- melt-quenched amorphous B0.72Si0.18Mg0.1O0.616N0.616: ML-r2SCAN+rVV10 (remark: a learned potential made the glass) mean coordination of the cations 3.4
- amorphous Sb38Pb33W29 oxide: ML-r2SCAN+rVV10 (remark: a learned potential made the glass) mean coordination of the cations 5.3
- melt-quenched amorphous (SiO2)0.55(PbO)0.45: ML-r2SCAN+rVV10 (remark: a learned potential made the glass) mean coordination of the cations 4.4
- amorphous Zr69Si31 oxynitride with 50% N: ML-r2SCAN+rVV10 (remark: a learned potential made the glass) mean coordination of the cations 5.4
- melt-quenched amorphous Zr0.73Hf0.22Ba0.05O0.78N0.78: ML-r2SCAN+rVV10 (remark: a learned potential made the glass) mean coordination of the cations 6.0
- melt-quenched amorphous Al0.48La0.23B0.16Si0.13O0.626N0.626: ML-r2SCAN+rVV10 (remark: a learned potential made the glass) mean coordination of the cations 4.5
- amorphous C38Al31Hf31 oxide: ML-r2SCAN+rVV10 (remark: a learned potential made the glass) mean coordination of the cations 4.8
- melt-quenched amorphous Si0.89Hf0.11O1.505N0.33: ML-r2SCAN+rVV10 (remark: a learned potential made the glass) mean coordination of the cations 4.1
- melt-quenched amorphous (Ta2O5)0.301(TeO2)0.529(Bi2O3)0.169: ML-r2SCAN+rVV10 (remark: a learned potential made the glass) mean coordination of the cations 5.1
- amorphous As39Si27Sn19Ga15 oxide: ML-r2SCAN+rVV10 (remark: a learned potential made the glass) mean coordination of the cations 4.5
- amorphous Ti78Mg22 oxide: ML-r2SCAN+rVV10 (remark: a learned potential made the glass) mean coordination of the cations 5.6
- melt-quenched amorphous (HfO2)0.65(CaO)0.35: ML-r2SCAN+rVV10 (remark: a learned potential made the glass) mean coordination of the cations 6.2
- melt-quenched amorphous (Ta2O5)0.512(ZnO)0.425(B2O3)0.063: ML-r2SCAN+rVV10 (remark: a learned potential made the glass) mean coordination of the cations 5.2
- melt-quenched amorphous (TeO2)0.583(Nb2O5)0.19(WO3)0.226: ML-r2SCAN+rVV10 (remark: a learned potential made the glass) mean coordination of the cations 4.8
- melt-quenched amorphous (TiO2)0.87(Al2O3)0.13: ML-r2SCAN+rVV10 (remark: a learned potential made the glass) mean coordination of the cations 5.4
- melt-quenched amorphous (SiO2)0.701(Ta2O5)0.299: ML-r2SCAN+rVV10 (remark: a learned potential made the glass) mean coordination of the cations 4.6